Task: estimate the ML-HSE06 on a learned potential's paths result for radium vacancy diffusion in CuRaO₂ (space group P4/mmm) (ion charge: 2, path: the easiest).
Answer: migration barrier 1.96 eV

Q: What does ML-r²SCAN+rVV10 give for the Cmc2₁ BaMgF₄(010)/P6₃/mmc AlTi₄N₃(0001) interface (remark: this method failed a lab check)?
A: The work of separation is 1.19 J/m².

Q: What does ML-r²SCAN give for the (001) surface of GaSiO2 (space group P1)?
A: The surface energy is 0.52 J/m².

Q: What does ML-r²SCAN give for Sn₅TiO₁₂ (space group Cmmm) (temp. 300 K)?
A: The isotopically pure lattice thermal conductivity is 25.6 W/(m K).

Q: What does ML-r²SCAN+rVV10 give for Hf₂LiBr₉ (space group P2/c) (remark: without LO-TO splitting)?
A: The highest zone-center phonon frequency is 280 cm⁻¹.

Q: What does ML-r²SCAN give for a dilute Ru solute in Zr (space group I4₁/amd)?
A: The heat of solution from its element is -0.11 eV.

Task: estimate the ML-r²SCAN+rVV10 result for the P6₃/mmc Zn(0001)/Fdd2 PtF₄(100) interface (remark: this method failed a lab check).
Answer: work of separation 2.24 J/m²

Task: estimate the ML-DD-RSH-CAM result for a zinc-for-aluminum substitution (ZnAl) in Al₂GeO₅ (space group Pnma) (remark: further charges may be stable).
Answer: transition level above valence band (0/-1) 2.93 eV

Q: What does ML-HSE06 with spin–orbit coupling give for GaAs0.8125P0.1875/In0.1875Al0.3125Ga0.5As on GaAs(110) (remark: this method failed a lab check)?
A: The electron barrier from the first layer into the second is 0.11 eV.

Q: What does ML-r²SCAN+rVV10 give for P21/c As2S3(010) on Pmn21 Cu2CdSiS4(010) (remark: this method failed a lab check)?
A: The work of separation is 0.34 J/m².

Task: estimate the ML-r²SCAN with HSE06 band edges result for an antimony-for-tin substitution (SbSn) in SnCdCu₂Se₃S (space group Cm) (remark: further charges may be stable).
Answer: transition level above valence band (0/-1) 0.86 eV

Q: What does ML-PBEsol give for Cs2Fe2PtSi3 (space group Cmcm)?
A: The shear modulus is 21.0 GPa.

Q: What does ML-PBEsol with spin–orbit coupling give for Zn₆CuNi₂ (space group P3̄m1)?
A: The resistivity at 300 K is 8.4 μΩ cm.

Q: What does ML-r²SCAN give for a (331)-oriented LaNi₂O₄ surface (space group Fd3̄m)?
A: The work function is 4.13 eV.

Q: What does ML-r²SCAN give for Cu₃Zn₃Mg₂ (space group Pmmm)?
A: The shear modulus is 36.7 GPa.

Q: What does an ML model of a learned potential give for amorphous Si91Mg9 oxynitride with 19% N?
A: The density is 2.45 g/cm³.

Q: What does ML-r²SCAN+rVV10 give for non-crystalline La₂O₃/In₂O₃-doped SnO₂ (16.6 mol% La₂O₃ and 6.1 mol% In₂O₃) (remark: a learned potential made the glass)?
A: The Young's modulus is 106 GPa.

Q: What does ML-HSE06 with spin–orbit coupling give for an In₀.₁₂₅Al₀.₃₇₅Ga₀.₅N/Ga₀.₈₁₂₅Al₀.₁₈₇₅N heterostructure, coherently strained to (0001)-oriented GaN (remark: this method failed a lab check)?
A: The electron barrier from the first layer into the second is 0.17 eV.

Q: What does ML-r²SCAN+rVV10 give for V₃BrNO₄F₁₃ (space group P2₁)?
A: The bulk modulus is 17.8 GPa.

Task: estimate the ML-r²SCAN with HSE06's shift result for non-crystalline Si₀.₆₁Sn₀.₃₉O₂ (remark: a learned potential made the glass; this method failed a lab check).
Answer: estimated Tauc gap 3.92 eV

Task: estimate the ML-r²SCAN result for largely disordered Zr on amorphous ZrO2 with 7 O/nm² between them (remark: a learned potential made the glass; this method failed a lab check).
Answer: effective work function 3.50 eV

Task: estimate the ML-r²SCAN result for Pt₆CoCr (space group P4/mmm).
Answer: formation energy -0.22 eV per atom

Q: What does ML-r²SCAN give for MgTi on a-HfO₂, with 2 O/nm² at the interface (remark: a learned potential made the glass; this method failed a lab check)?
A: The effective work function is 3.43 eV.

Task: estimate the ML-r²SCAN result for Ti₃Ca₁₂BO₁₃Sb (space group P3m1).
Answer: shear modulus 71 GPa

Task: estimate the ML-HSE06 result for MgGeB₂S₆ (space group R3̄).
Answer: electronic permittivity 6.41

Q: What does ML-HSE06 give for PdK₂Se₂ (space group Immm)?
A: The estimated band gap is 1.73 eV.

Q: What does ML-r²SCAN+U+rVV10 give for MoK₂Br₂Cl₄ (space group I4/m)?
A: The mean electron effective mass is 2.9 electron masses.

Task: estimate the ML-HSE06 with spin–orbit coupling result for In0.3125Al0.3125Ga0.375As/In0.875Al0.125As on InAs(001) (remark: this method failed a lab check).
Answer: electron barrier from the first layer into the second -0.26 eV

Task: estimate the ML-r²SCAN+rVV10 result for Ag₂BaSe₂ (space group C2/m).
Answer: shear modulus 17.4 GPa

Task: estimate the ML-r²SCAN result for Zn₃PdCa₂ (space group R3̄m).
Answer: plasma frequency 5.55 eV

Q: What does ML-r²SCAN with HSE06 band edges give for hydrogen at an interstitial site (Hᵢ) in GeSi₇ (space group P4̄3m) (at the chemical potential limit most favorable to the defect) (remark: further charges may be stable)?
A: The formation energy with Fermi level in mid gap is 2.05 eV.

Q: What does ML-r²SCAN+rVV10 give for PbZnLi₂Se₄ (space group I4̄2m)?
A: The mean lattice thermal conductivity with one isotope of each element at 300 K by the Boltzmann equation in r2SCAN is 5.9 W/(m K).